Surrogate-model predictions

With estimated HSE06, we obtain for the In interstitial as a nearest neighbour of a single Re atom replacing In in crystalline InGaZnO4, with Ga and Zn ordered in rows an energy released by the reaction Re_In(+1) + In_i(+2) → Re_In–In_i(+3) of 0.68 eV.
With ML-estimated HSE06, we obtain for interstitial Cu beside Sn substituting for Al in α-Al2O3 (R-3c) a charge-neutral pair binding energy of 3.14 eV.
Calculations on interstitial Cl next to interstitial Cu in zinc-blende InP with surrogate HSE06 yield a fixed-charge binding energy for Cl_i(-1) + Cu_i(+1) → Cl_i–Cu_i(0) of 0.59 eV.
With ML-predicted HSE06, we obtain for Cd on Hf's site next to Li on Hf's site in baddeleyite-type HfO2 a binding energy (positive if they attract) (between neutral defects) of 1.05 eV.
Calculations on interstitial N with one Ca atom in place of a host Al atom as its nearest neighbour in wurtzite AlN (P63mc) with ML-predicted HSE06 yield a stabilization energy of the pair in Ca_Al(-1) + N_i(0) → Ca_Al–N_i(-1) of 0.52 eV.
With ML-HSE06, we obtain for Mo occupying one Ti site immediately neighbouring a single Mg atom replacing Ti in anatase TiO2 (remark: shallow levels aren't counted) a -1/-2 ionization level above the VBM of 3.59 eV.
Calculations on Zr migration by the interstitial mechanism in SiC (P63mc) (4H, charge +1) with estimated r2SCAN yield a rate-limiting migration barrier of 2.31 eV.
Calculations on the Cr interstitial in charge state +1 in monoclinic ZrO2 with estimated r2SCAN yield a kinetic barrier to long-range diffusion of 2.74 eV.
Calculations on the nearest-neighbour pair of substitutional Ag on the Ga site and Sn substituting for Ga in zinc-blende GaAs (F-43m) with ML-HSE06 (remark: shallow levels aren't counted) yield a 0/-1 level relative to the VBM of 0.33 eV.
With ML-estimated HSE06, we obtain for the Ba-on-Ga substitution in the first coordination shell of the Mg-on-Ga substitution in wurtzite GaN (remark: shallow levels aren't counted) a +1/0 ionization level above the VBM of 0.15 eV.
With surrogate HSE06, we obtain for Zn on Ge's site next to interstitial vanadium (V, which isn't a vacancy) in diamond-cubic Ge (Fd-3m) a binding energy (positive if they attract) (between neutral defects) of 2.35 eV.
Calculations on Lu on Zr's site next to interstitial F in Hf0.5Zr0.5O2 in hafnia's polar orthorhombic form, with Hf and Zr in alternate (001) planes with ML-predicted HSE06 yield a fixed-charge binding energy for Lu_Zr(0) + F_i(+1) → Lu_Zr–F_i(+1) of 0.94 eV.
Calculations on the Ga_Mg-Sc_Mg complex in rock-salt MgO with surrogate HSE06 yield a fixed-charge binding energy for Ga_Mg(-1) + Sc_Mg(+1) → Ga_Mg–Sc_Mg(0) of 0.68 eV.
Calculations on Pt on Si's site next to interstitial Cl in silicon with ML-estimated HSE06 (remark: shallow levels aren't counted) yield a transition level below conduction band (+1/0) of 0.56 eV.
Calculations on N occupying one O site adjacent to Si substituting for O in β-Ga2O3 with surrogate HSE06 yield an equilibrium binding energy at mid-gap of 2.64 eV.
With ML-predicted HSE06, we obtain for a complex of a Ba_Si substitution and a gallium atom occupying a silicon site in α-quartz SiO2 (remark: shallow levels aren't counted) a E(0/-1) − E_VBM of 2.22 eV.
With surrogate HSE06, we obtain for B on C's site next to Sb on C's site in diamond a binding energy of the pair in charge state 0 of 0.92 eV.
Calculations on Nb hopping via vacancies in Mo (Im-3m) (bcc, on Mo's site, paired with a vacancy of Mo) with ML-r2SCAN yield a rate-limiting migration barrier of 1.49 eV.
Calculations on the first-neighbour pair formed by the Ta-on-Ca substitution and the Li_Ca substitutional defect in fluorite CaF2 with surrogate HSE06 yield a binding energy at E_F = mid-gap of 0.99 eV.
Calculations on the nearest-neighbour configuration of a single Te atom replacing O and an extra N atom between lattice sites in wurtzite ZnO with ML-predicted HSE06 yield a binding energy (positive if they attract) (Fermi level at mid-gap) of 0.19 eV.